Estimates, from a fitted model

# ML-estimated ionisation energy [eV]; ML-estimated band gap [electron-volts]
SnH5CN2Cl3 = 6.83, 3.42
FeI3 (P21/c) = 6.21, 2.58
I₂Pt (#12) = 5.70, 1.61
CdGeN₂ = 6.35, 2.24
calcium hafnium tin oxide (Ca₅Hf₃SnO₁₃) = 6.73, 5.22
MgCd₂P₂ (#164) = 5.20, 1.33
ZrS₁.₉Se₀.₁ = 6.90, 1.70
GaS₀.₉₉O₀.₀₁ = 6.42, 2.57